README: all listed values are machine-learned estimates of what the stated method would give and should not be cited as calculations or measurements. Some random noise has been added.

In the ML-predicted HSE06 description of a substitutional Si atom as a nearest neighbour of one Li atom in an interstitial position in germanium (remark: all defects neutral), the pairwise binding energy is -0.11 eV.
Checked the ML-predicted r2SCAN dopant segregation energy (positive if the dopant prefers the semiconductor interior to every interface site) for a single In atom replacing Ge in the interfacial region of Hf3Si2 (U3Si2 type)/Ge(111) (remark: an idealized interface) and got -0.8 eV.
[ML-predicted HSE06] The neutral-state binding energy for the first-neighbour pair formed by interstitial Na and one Br atom in place of a host O atom in LaAlO3 (R-3c) is about 0.28 eV.
When a single Nb interstitial at the Ru (hcp)/Ge(110) interface (remark: an idealized interface) is treated with ML-predicted r2SCAN, the solute segregation energy (energy with the dopant at its preferred interface site less that with it in the semiconductor) is -3.4 eV.
As for the vacancy-centred Sn2BV cluster in germanium, the total association energy (energy released when the vacancy and all dopants come together, all species neutral) with ML-predicted HSE06 comes out at 1.55 eV.
